Estimated by a model fitted to DFT

Crystal; Space group; System; Functional; Remark; Distance of the +3/+1 level below the conduction band [eV]
monoclinic ZrO2; P21/c; complex of a P_Zr substitution and a missing O atom; ML-estimated HSE06; shallow levels aren't counted; 1.62